Surrogate-model predictions

ML-predicted HSE06 run on bixbyite In2O3 [Ia-3], nearest-neighbor pair of an extra, interstitial sodium atom and lutetium substituting for indium finished: defect-pair binding energy for Lu_In(0) + Na_i(+1) → Lu_In–Na_i(+1) = 0.02 eV
ML-predicted HSE06 run on A-La2O3, C on O's site next to Mg on La's site finished: defect-pair binding energy for C_O(-2) + Mg_La(-1) → C_O–Mg_La(-3) = -0.14 eV
estimated HSE06 run on cubic GaAs, C_i-Li_i pair finished: binding energy at E_F = the valence band's top = 0.18 eV
ML-HSE06 run on 4H-SiC, O at a C site next to a Se atom occupying a Si site finished: Fermi-level-dependent binding energy at the conduction band's bottom = 2.44 eV
estimated HSE06 run on C [Fd-3m], extra, interstitial C atom paired with a F interstitial finished: reaction energy gain for C_i(-1) + F_i(-1) → C_i–F_i(-2) = 0.7 eV
ML-predicted HSE06 run on zinc-blende SiGe [F-43m], Bi_Ge-Cu_i pair, an ordered alloy finished: binding energy at E_F = the valence band's top = -0.26 eV
ML-estimated HSE06 run on cubic InP [F-43m], Zn at a site normally held by In directly beside Ge at a site normally held by In finished: binding energy for E_F pinned at the valence band's top = 0.28 eV
surrogate HSE06 run on β-Ga2O3, Hf on Ga's site next to interstitial Ni finished: neutral-state association energy = 0.05 eV